crystal & space group & system & functional & γ_surf [J m⁻²] \\
\hline
Ba8ZnCd3O12 & Immm & (101) surface & ML-r2SCAN+U & 0.61 \\
SrMg5Al6Bi3Sb7 & P-3m1 & (10-10) surface & ML-r2SCAN & 0.55 \\